ML estimates for real and hypothetical materials

With ML-DFT-HSE06, we obtain for NaAcN2H2 (C2/m, No. 12) a high-frequency dielectric constant of 4.07.

With ML-DFT-HSE06, we obtain for Ga6H12CdO14P2 (P-1, No. 2) a high-frequency dielectric constant of 2.78.

With ML-DFT-r2SCAN, we obtain for MgTiNi2Bi2 intermetallic (P2, No. 3) a r2SCAN electronic dielectric constant of 26.7.

Calculations on nickel magnesium oxide (Ni2MgO3) (P4_2/mmc, No. 131) with ML-DFT-r2SCAN yield a r2SCAN electronic dielectric constant of 4.84.

Calculations on SrCuSeF (P4/nmm, No. 129) with ML-DFT-HSE06 yield a high-frequency dielectric constant of 4.95.

Calculations on Nb3Br6F2 (Pmmm, No. 47) with ML-r2SCAN+rVV10 and HSE06 yield a high-frequency dielectric constant of 5.02.

Calculations on cobalt iron oxide (Co4FeO7) (Cmcm, No. 63) with ML-DFT-HSE06 yield a high-frequency dielectric constant of 6.24.

With ML-DFT-HSE06, we obtain for TlU(PO4)2 (P-3m1, No. 164) a high-frequency dielectric constant of 3.04.

With ML-DFT-r2SCAN, we obtain for K12Zn2HgSb6 (P-1) a high-frequency dielectric constant of 6.14.

With ML-DFT-HSE06, we obtain for orthorhombic lanthanum chromium oxide a high-frequency dielectric constant of 4.91.

Calculations on MoO3 (R-3c) with ML-DFT-HSE06 yield a high-frequency dielectric constant of 7.74.

Calculations on KNbOBr4 (C2, No. 5) with ML-DFT-HSE06 yield a high-frequency dielectric constant of 3.90.

With ML-DFT-HSE06, we obtain for Pb3Bi2Te6 (P4/mbm) a high-frequency dielectric constant of 25.6.

Calculations on Hf2TiSiO8 (I-4, No. 82) with ML-DFT-r2SCAN yield a high-frequency dielectric constant of 4.72.

Calculations on gadolinium molybdate (Ia-3d, No. 230) with ML-r2SCANh yield a high-frequency dielectric constant of 2.99.

With ML-r2SCAN and HSE06, we obtain for rubidium rhenium oxide (Rb3ReO5) (P-42_1m, No. 113) a high-frequency dielectric constant of 2.74.

Calculations on barium tungsten rhenium oxide (Ba2WRe2O12) (C2/c, No. 15) with ML-DFT-r2SCAN yield a high-frequency dielectric constant of 3.08.

With ML-r2SCAN+U and HSE06, we obtain for C10H10N2O (P-4, No. 81) a high-frequency dielectric constant of 2.78.

Calculations on Bi2NiRuO6 (C2/c) with ML-r2SCAN+U and PBEsol+U yield a high-frequency dielectric constant of 10.6.

Calculations on Hf5Sn6PtSe12S12 (P2_1/c, No. 14) with ML-DFT-HSE06 yield a high-frequency dielectric constant of 7.68.

Calculations on LiCaMgSbO (Fdd2, No. 43) with ML-DFT-r2SCAN yield a high-frequency dielectric constant of 7.13.

Calculations on Rb2ScSbSe4 (R-3m, No. 166) with ML-DFT-r2SCAN yield a high-frequency dielectric constant of 7.75.

With ML-DFT-HSE06, we obtain for Mg3S2Se (Cc) a high-frequency dielectric constant of 3.92.

With ML-DFT-HSE06, we obtain for Al2GaB3O9 (C2/c, No. 15) a high-frequency dielectric constant of 3.07.